Machine-learning estimates, not calculations

Compound  Space group  System  Functional  Migration barrier [eV]
Sc2O3  Ia-3  Co migration by the interstitial mechanism, bixbyite, charge +1  ML-estimated HSE  1.38
4H-carborundum  P6₃mc  Ti diffusing interstitially, q = 0  surrogate r²SCAN  2.73
monoclinic hafnium(IV) oxide  P2₁/c  Pd diffusing interstitially, q = +1  ML-estimated HSE  2.84
anatase titanium(IV) oxide  I4₁/amd  Ge diffusing interstitially, q = +2  surrogate r²SCAN  1.09
GaP  F-43m  Mn migration by the interstitial mechanism, zinc-blende, charge +3  ML-predicted HSE  1.08
rutile germanium(IV) oxide  P4₂/mnm  Al diffusing interstitially, q = +1  ML-HSE  1.25
Si3N4  P63/m  Lu migration by the interstitial mechanism, β-phase, charge +3  ML-predicted r²SCAN  0.33
SnO  P4/nmm  N migration by the interstitial mechanism, tetragonal, charge 0  surrogate r²SCAN  1.21
bixbyite yttrium sesquioxide  Ia-3  S diffusing interstitially, q = +2  ML-r²SCAN  1.61
GaAs  F-43m  P migration by the vacancy mechanism, zinc-blende, on Ga's site, paired with a vacancy of Ga, charge -1  ML-estimated r²SCAN  2.69
HfSiO4  I41/amd  Mo migration by the interstitial mechanism, zircon-type, charge +4  surrogate HSE  1.18
zinc-blende ZnSe  F-43m  C diffusing interstitially, q = -2  estimated r²SCAN  1.03
zinc-blende cadmium(II) telluride  F-43m  v(Cd)-mediated Si(Cd) diffusion, q = -2  surrogate r²SCAN  1.88
AlAs  F-43m  Zr migration by the interstitial mechanism, zinc-blende, charge +4  ML-predicted HSE  2.29
rock-salt magnesium monoxide  Fm-3m  v(Mg)-mediated B(Mg) diffusion, q = -1  ML-HSE  2.11
wurtzite aluminium nitride  P6₃mc  Hf diffusing interstitially, q = +1  estimated r²SCAN  1.61